Properties predicted by machine learning for possibly hypothetical materials (not calculations).

Task: estimate the ML-r2SCAN+rVV10 result for C4H2OS4 (P21/c).
Answer: electron effective mass 3.7 mₑ